TaCo/a-HfO2 was studied in ML-r2SCAN (remark: a learned potential made the glass), where its unrelaxed work of separation equals 3.18 J/m².
amorphous SiO2/HfO2 with an oxide layer of 50% La and 50% Sn, at 3.6×10¹⁴ cations/cm² was studied in ML-r2SCAN (remark: a learned potential made the glass; this method failed a lab check; the HfO2 is largely crystalline), where its threshold shift equals -0.366 V.
Within ML-r2SCAN, AlGa (C2/m) is found to have a plasma frequency of 9.91 eV.
Within ML-r2SCAN, silicon aluminum yttrium oxide glass (Si0.69Al0.23Y0.08O1.845) (remark: a learned potential made the glass) is found to have a formation energy of -3.02 eV/atom.
A neutral missing selenium atom in Tl4InBi2AsSe8 (No. 167) (Se-rich) was studied in ML-r2SCAN+rVV10, where its formation energy equals 1.61 eV.
the HfSiS/ML ZrNCl junction was studied in ML-r2SCAN+rVV10, where its unrelaxed work of separation equals 0.24 J/m².
Within ML-r2SCAN, Ir3Sb/a-Al2O3 (remark: a learned potential made the glass) is found to have a unrelaxed work of separation of 0.44 J/m².
Ge-Te-Se-As-Sb glass (18 at.% Te, 15 at.% Se, 9 at.% As and 7 at.% Sb, balance Ge) was studied in ML-r2SCAN+D3 (remark: a learned potential made the glass), where its estimated gap without tail states equals 1.12 eV.
amorphous Al70Nb17Hf13 oxide was studied in ML-r2SCAN (remark: a learned potential made the glass), where its static dielectric constant equals 12.5.
amorphous SiO2/HfO2 with a mixed-oxide dipole layer (75% Ho, 25% B) was studied in ML-r2SCAN (remark: a learned potential made the glass; this method failed a lab check; the HfO2 is largely crystalline), where its threshold shift equals -0.279 V.
NiAlCrGeO6 (No. 146) was studied in ML-r2SCAN+U, where its hole mass equals 6.4 m_e.
Mg4GeS6 (No. 9) was studied in ML-r2SCAN, where its hole mass equals 1.73 m_e.
Cr (111)/PbTe (100) was studied in ML-r2SCAN+rVV10 (remark: this method failed a lab check), where its work of separation equals 1.90 J/m².
Within ML-r2SCAN+rVV10, amorphous Hf54As46 oxide (remark: a learned potential made the glass) is found to have a density of 6.67 g/cm³.
Fluorine substituting for oxygen in Lu2HfO5 (No. 63) was studied in ML-r2SCAN with HSE06 band edges (remark: further charges may be stable), where its transition level above valence band (+1/0) equals 5.08 eV.
Ho3Co2Fe3 (No. 63) was studied in ML-r2SCAN, where its bulk modulus equals 89 GPa.
Pmc21 AlInN2(110) [wurtzite (10-10)] on Fm-3m Rb2PtCl6(110) was studied in ML-r2SCAN+rVV10 with HSE06 band edges, where its valence offset (film less substrate) equals 1.65 eV.
Mg2Cd4Ge3(013) surface (No. 71) was studied in ML-r2SCAN, where its adsorption energy of S by r2SCAN equals -1.27 eV.
Within ML-HSE06, Rb2CsGdCl6 (No. 225) is found to have an estimated band gap of 6.19 eV.
Within ML-r2SCAN, MnSiON (No. 29) is found to have a formation energy of -1.45 eV/atom.
Within ML-r2SCAN, RbK(OH)Cl (No. 11) (temperature: 300) is found to have a mean lattice thermal conductivity with one isotope of each element at 300 K by the Boltzmann equation in r2SCAN of 1.00 W/(m K).
amorphous SiO2/HfO2 with a mixed-oxide dipole layer (75% Eu, 25% In) was studied in ML-r2SCAN (remark: a learned potential made the glass; this method failed a lab check; the HfO2 is largely crystalline), where its threshold shift equals -0.361 V.
Within ML-r2SCAN, Sc2MnGe2 (No. 123) is found to have a shear modulus of 64 GPa.
Ca5V3O12Cl (No. 176) was studied in ML-r2SCAN+U, where its bulk modulus equals 74 GPa.
the LaAl0.75Lu0.25O3/KNbO3 heterojunction grown on KTa0.5Nb0.5O3(001) was studied in an ML model of a dielectric-dependent hybrid+SOC (remark: this method failed a lab check), where its electron barrier from the first layer into the second equals -3.24 eV.
Sm2GeO5 (No. 14) was studied in ML-r2SCAN (remark: without LO-TO splitting), where its highest zone-center phonon equals 837 cm-1.
Ba2TbAu3 (P31m) was studied in ML-r2SCAN, where its plasma frequency equals 3.15 eV.
A neutral Sr vacancy in SrIn (Fdd2) (Sr-rich) was studied in ML-r2SCAN, where its formation energy equals 1.93 eV.
Within ML-r2SCAN, the (0001) surface of Sc4Si2O9 (P-3c1) is found to have a surface energy of 1.24 J/m2.
The hydrogen interstitial in Au2O(SeO3)2 (No. 32) was studied in ML-HSE06 (remark: further charges may be stable), where its transition level above valence band (0/-1) equals 2.56 eV.
Within ML-r2SCAN, the Hf3Rh5/N-terminated diamond (111) interface is found to have an interface energy of 4.76 J/m².
Within ML-r2SCAN, Na2PbPuS4 (No. 10) is found to have a static dielectric constant of 23.6.